These calculated values have been blurred a little, so none is exact

{"compound": "monoclinic HfO2", "space_group": "P2_1/c", "system": "Vac_O-F_O complex", "method": "approximate HSE06", "(-1/0) CTL below the CBM [eV]": 0.24}
{"compound": "diamond cubic Si", "system": "H_i-Au_Si complex", "method": "approximate HSE06", "(-2/-1) CTL above the VBM [eV]": 0.89}